Q: What does ML-HSE06+SOC give for In0.1875Al0.8125As/Ge0.96875Sn0.03125 on Si0.1875Ge0.8125(001) (remark: this method failed a lab check)?
A: The electron barrier from the first layer into the second is -0.08 eV.

Q: What does ML-HSE06+SOC give for the Si$_{0.59375}$Ge$_{0.40625}$/Si heterojunction grown on GaAs(001) (remark: this method failed a lab check)?
A: The electron barrier from the first layer into the second is -0.33 eV.

Q: What does ML-HSE06+SOC give for the In$_{0.3125}$Ga$_{0.6875}$As/In$_{0.5}$Al$_{0.5}$As$_{0.875}$P$_{0.125}$ heterojunction grown on InAs(001) (remark: this method failed a lab check)?
A: The electron barrier from the first layer into the second is 0.59 eV.

Q: What does ML-HSE06+SOC give for the Si$_{0.65625}$Ge$_{0.21875}$Sn$_{0.125}$/Ge heterojunction grown on Ge(110) (remark: this method failed a lab check)?
A: The electron barrier from the first layer into the second is 0.20 eV.

Task: estimate the ML-HSE06+SOC result for the In$_{0.25}$Al$_{0.0625}$Ga$_{0.6875}$P/GaAs heterojunction grown on AlAs$_{0.1875}$P$_{0.8125}$(001) (remark: this method failed a lab check).
Answer: electron barrier from the first layer into the second -0.10 eV

Q: What does ML-HSE06+SOC give for In0.75Ga0.25P/AlAs on Al0.1875Ga0.8125As(001) (remark: this method failed a lab check)?
A: The electron barrier from the first layer into the second is 0.20 eV.

Q: What does ML-HSE06+SOC give for the Hg$_{0.125}$Zn$_{0.875}$S$_{0.375}$Te$_{0.625}$/Si$_{0.03125}$Ge$_{0.96875}$ heterojunction grown on Ge(110) (remark: this method failed a lab check)?
A: The electron barrier from the first layer into the second is -0.20 eV.

Q: What does ML-HSE06+SOC give for the In$_{0.625}$Al$_{0.375}$As/Al$_{0.1875}$Ga$_{0.8125}$Sb heterojunction grown on InP(001) (remark: this method failed a lab check)?
A: The electron barrier from the first layer into the second is 0.57 eV.